Output of a DFT surrogate for known or invented materials (not simulated directly)

We ran ML-r2SCAN+U+rVV10 on CsKScVCl8 (space group P-1) (temp. 300 K) and found that its isotope-pure lattice thermal conductivity (LTC) is 0.6 W m-1 K-1.
We ran ML-DFT-r2SCAN on InSnO(BO3) (space group Pnma) (temp. 300 K) and found that its isotope-pure lattice thermal conductivity (LTC) is 4 W m-1 K-1.
When CoScVO4 (space group Imma) (at 300 K) is calculated with ML-r2SCAN+U, the isotope-pure lattice thermal conductivity (LTC) is 19 W m-1 K-1.
When ordered Ba0.75Sr2Ca0.25SO6 (space group P3) (temp. 300 K) is calculated with ML-DFT-r2SCAN, the isotope-pure lattice thermal conductivity (LTC) is 1.1 W m-1 K-1.
We ran ML-DFT-r2SCAN on AuScS2 (space group Pnma) (temp. 300 K) and found that its isotope-pure lattice thermal conductivity (LTC) is 2.1 W m-1 K-1.
We ran ML-DFT-r2SCAN on LiPrAl3Si7Mo4N19 (space group P-1) and found that its average LTC at room temperature excluding isotope scattering, from r2SCAN Boltzmann transport calculations is 33 W m-1 K-1.
We ran ML-r2SCAN+rVV10 on RbNaAgBi (space group P21/m) (temperature: 300) and found that its average LTC at room temperature excluding isotope scattering, from r2SCAN Boltzmann transport calculations is 0.7 W m-1 K-1.
When Al4Co2O9 (space group P-3c1) (temp. 300 K) is calculated with ML-r2SCAN+U, the isotope-pure lattice thermal conductivity (LTC) is 32 W m-1 K-1.
We ran ML-r2SCAN+rVV10 on LiInSe2 (space group I-42d) (temp. 300 K) and found that its isotope-pure lattice thermal conductivity (LTC) is 7 W m-1 K-1.
We ran ML-r2SCAN+U on Zn2IrGaO5 (space group Pbcm) (temp. 300 K) and found that its isotope-pure lattice thermal conductivity (LTC) is 15 W m-1 K-1.
We ran ML-r2SCAN+U on CsTlZnF4 (space group P21/m) (temp. 300 K) and found that its isotope-pure lattice thermal conductivity (LTC) is 0.5 W m-1 K-1.
When ordered Ba0.5Ca0.5Ga2O4 (space group Imm2) (temp. 300 K) is calculated with ML-DFT-r2SCAN, the isotope-pure lattice thermal conductivity (LTC) is 2.7 W m-1 K-1.